Machine-learning estimates for possibly hypothetical materials (not calculations)

According to ML-r2SCAN with hybrid band edges, a 1L-WSe$_{2}$ channel with an Al$_{0.5}$Lu$_{0.5}$O$_{1.09}$N$_{0.27}$ dielectric (remark: a learned potential made the glass; this method failed a lab check) has a CBO (Al$_{0.5}$Lu$_{0.5}$O$_{1.09}$N$_{0.27}$ minus WSe$_{2}$) of 1.99 eV.
According to ML-r2SCAN with hybrid band edges, amorphous Ca0.6Ho0.4O1.2 on monolayer MoS2 (remark: a learned potential made the glass; this method failed a lab check; 4f levels left out) has a CBO (Ca$_{0.6}$Ho$_{0.4}$O$_{1.2}$ minus MoS$_{2}$) of 3.26 eV.
According to ML-r2SCAN with hybrid band edges, a GaN channel with a Sc$_{0.6}$La$_{0.4}$O$_{1.5}$ dielectric (remark: a learned potential made the glass; this method failed a lab check) has a CBO (Sc$_{0.6}$La$_{0.4}$O$_{1.5}$ minus GaN) of 1.74 eV.
At the ML-r2SCAN with hybrid band edges level, a 1L-MoS$_{2}$ channel with a HfSiO$_{4}$ dielectric (remark: a learned potential made the glass; this method failed a lab check) shows a CBO (HfSiO$_{4}$ minus MoS$_{2}$) of 2.54 eV.
According to ML-r2SCAN with hybrid band edges, a Ge channel with a Ba$_{0.6}$Si$_{0.4}$O$_{1.2}$N$_{0.13}$ dielectric (remark: a learned potential made the glass; this method failed a lab check) has a CBO (Ba$_{0.6}$Si$_{0.4}$O$_{1.2}$N$_{0.13}$ minus Ge) of 2.59 eV.
According to ML-r2SCAN with hybrid band edges, amorphous Al0.8P0.2O1.7 on monolayer WSe2 (remark: a learned potential made the glass; this method failed a lab check) has a CBO (Al$_{0.8}$P$_{0.2}$O$_{1.7}$ minus WSe$_{2}$) of 1.59 eV.
According to ML-r2SCAN with hybrid band edges, a 1L-MoSe$_{2}$ channel with a Ta$_{0.8}$Tb$_{0.2}$O$_{2.3}$ dielectric (remark: a learned potential made the glass; this method failed a lab check; 4f levels left out) has a CBO (Ta$_{0.8}$Tb$_{0.2}$O$_{2.3}$ minus MoSe$_{2}$) of 1.03 eV.
At the ML-r2SCAN with hybrid band edges level, a SiGe$_{3}$ channel with an Al$_{0.5}$Dy$_{0.5}$O$_{1.09}$N$_{0.27}$ dielectric (remark: a learned potential made the glass; this method failed a lab check; 4f levels left out) shows a CBO (Al$_{0.5}$Dy$_{0.5}$O$_{1.09}$N$_{0.27}$ minus SiGe$_{3}$) of 2.11 eV.
According to ML-r2SCAN with hybrid band edges, an InAlAs$_{2}$ channel with a Sm$_{2}$O$_{3}$ dielectric (remark: a learned potential made the glass; this method failed a lab check; 4f levels left out) has a CBO (Sm$_{2}$O$_{3}$ minus InAlAs$_{2}$) of 1.43 eV.
According to ML-r2SCAN with hybrid band edges, a 4H-SiC channel with a Ca$_{2}$Sm$_{2}$O$_{5}$ dielectric (remark: a learned potential made the glass; this method failed a lab check; 4f levels left out) has a CBO (Ca$_{2}$Sm$_{2}$O$_{5}$ minus 4H-SiC) of -0.47 eV.
According to ML-r2SCAN with hybrid band edges, a 1L-WS$_{2}$ channel with a Ta$_{0.7}$B$_{0.3}$O$_{2.2}$ dielectric (remark: a learned potential made the glass; this method failed a lab check) has a CBO (Ta$_{0.7}$B$_{0.3}$O$_{2.2}$ minus WS$_{2}$) of 0.73 eV.
At the ML-r2SCAN with hybrid band edges level, a 4H-SiC channel with a Zr$_{0.8}$Er$_{0.2}$O$_{1.9}$ dielectric (remark: a learned potential made the glass; this method failed a lab check; 4f levels left out) shows a CBO (Zr$_{0.8}$Er$_{0.2}$O$_{1.9}$ minus 4H-SiC) of 0.30 eV.